Estimated by a model fitted to DFT

Crystal, Symmetry, System, Functional, Remark, Result
α-quartz SiO2, -, vacant Si site next to a single Al atom replacing Si, estimated HSE06, shallow levels aren't counted, -1/-2 thermodynamic level (from VBM) 4.63 eV
zinc-blende GaAs, -, Cu_i interstitial beside a silicon atom occupying a gallium site, ML-predicted HSE06, shallow levels aren't counted, thermodynamic charge transition level (+2/0) from the valence band 0.88 eV
zinc-blende BN, -, nearest-neighbor pair of interstitial H and Zn in place of one B atom, ML-predicted HSE06, shallow levels aren't counted, location of ε(0/-2) above the valence band edge 5 eV
wurtzite AlN, P63mc, 1NN complex of the C_N substitutional defect with the O_i defect, ML-HSE06, shallow levels aren't counted, (+2/+1) level measured from the valence band maximum 1.28 eV
hexagonal La2O3, -, W_La-Cr_i pair, ML-predicted HSE06, shallow levels aren't counted, +3/+2 thermodynamic level (from VBM) 2.85 eV
4H-SiC, -, interstitial H atom next to interstitial Cu, ML-estimated HSE06, shallow levels aren't counted, energy of the +2/0 transition above the valence band top 1.14 eV
C, Fd-3m, O_C-Be_i pair, ML-estimated HSE06, shallow levels aren't counted, transition level above valence band (+1/0) 2.1 eV
zinc-blende AlAs, -, N on As's site next to P on Al's site, ML-estimated HSE06, shallow levels aren't counted, +2/+1 thermodynamic level (from VBM) 0.53 eV
baddeleyite-type HfO2, -, interstitial N beside interstitial Cu, surrogate HSE06, shallow levels aren't counted, +5/+4 level relative to the VBM 0.53 eV
rock-salt MgO, -, first-neighbour pair formed by the O monovacancy and the V_Mg defect, ML-estimated HSE06, shallow levels aren't counted, +2/+1 thermodynamic level (from VBM) 0.08 eV
diamond cubic Si, -, N-on-Si substitution paired with the Mn interstitial at nearest-neighbour distance, estimated HSE06, shallow levels aren't counted, (+1/0) level measured from the valence band maximum 0.54 eV
"crystalline InGaZnO4, with Ga and Zn ordered in rows", -, Be on Ga's site next to a vacancy of O, ML-estimated HSE06, shallow levels aren't counted, transition level above valence band (+2/+1) 0.06 eV
bixbyite Sc2O3, -, one Mg atom in place of a host Sc atom directly beside interstitial F, estimated HSE06, shallow levels aren't counted, E(0/-1) − E_VBM 1.57 eV
bulk 2H-WS2, -, interstitial Fe beside substitutional Cl on the S sublattice, ML-estimated HSE06, shallow levels aren't counted, transition level for +2/+1 relative to the VBM 0.34 eV
HfZrO4, Pc, "Cd_Hf-Sc_Hf complex, an ordered alloy", surrogate HSE06, shallow levels aren't counted, thermodynamic +1/0 level above the valence band 0.56 eV
zinc-blende SiGe, F-43m, "C atom occupying a Ge site paired with the Si vacancy, an ordered alloy", ML-HSE06, shallow levels aren't counted, -1/-2 thermodynamic level (from VBM) 0.76 eV
rutile SnO2, -, nearest-neighbor pair of a vacancy on the tin site and a Te_O substitution, surrogate HSE06, shallow levels aren't counted, transition level for +3/+2 relative to the VBM 1.12 eV
beta-Si3N4, -, La on Si's site next to interstitial Cr, ML-HSE06, shallow levels aren't counted, thermodynamic charge transition level (+2/+1) from the valence band 0.89 eV
fluorite CeO2, -, Ti on Ce's site next to interstitial Cl, ML-estimated HSE06, shallow levels aren't counted, transition level above valence band (+2/+1) 0.73 eV
germanium, -, Pd-on-Ge substitution next to the F interstitial, estimated HSE06, shallow levels aren't counted, energy of the 0/-1 transition above the valence band top 0.2 eV
monoclinic ZrO2, -, La in place of one Zr atom next to interstitial Mn, ML-estimated HSE06, shallow levels aren't counted, transition level above valence band (+2/+1) 2.13 eV
hafnon (HfSiO4), -, Co interstitial next to Si occupying one Hf site, surrogate HSE06, shallow levels aren't counted, -1/-2 thermodynamic level (from VBM) 6.35 eV
zinc-blende ZnS, -, nearest-neighbor pair of a Na_i interstitial and a Mn atom occupying a Zn site, ML-predicted HSE06, shallow levels aren't counted, position of the +1/0 level above the VBM 2.12 eV
zinc-blende ZnTe, -, "Cl atom occupying a Te site next to an extra, interstitial Cu atom", ML-predicted HSE06, shallow levels aren't counted, +2/0 charge-state transition energy above the VBM 1.32 eV
wurtzite ZnO, -, nearest-neighbor pair of a vacancy on the zinc site and gallium substituting for oxygen, ML-HSE06, shallow levels aren't counted, thermodynamic charge transition level (0/-1) from the valence band 2.06 eV
rhombohedral perovskite LaAlO3, -, nickel atom at an interstitial site beside titanium replacing a lanthanum atom, surrogate HSE06, shallow levels aren't counted, location of ε(+1/0) above the valence band edge 3.58 eV
bixbyite In2O3, -, sulfur at an oxygen site paired with a W_In substitution, surrogate HSE06, shallow levels aren't counted, ε(+5/+3) above the valence band maximum 0.76 eV
β-Ga2O3, -, O at an interstitial site adjacent to an interstitial Li atom, ML-estimated HSE06, shallow levels aren't counted, +1/-1 thermodynamic level (from VBM) 2.61 eV
zinc-blende InP, F-43m, nearest-neighbor pair of a Co atom at an interstitial site and As replacing an In atom, ML-estimated HSE06, shallow levels aren't counted, energy of the +2/+1 transition above the valence band top 0.34 eV
zinc-blende CdTe, -, Sb on Cd's site next to interstitial Ni, surrogate HSE06, shallow levels aren't counted, transition level above valence band (+3/+1) 0.1 eV